Q: What does ML-r²SCAN+rVV10 give for amorphous Si31N69 at 3.463 g/cm³ (remark: a learned potential made the glass)?
A: The modulus of elasticity in tension is 449 GPa.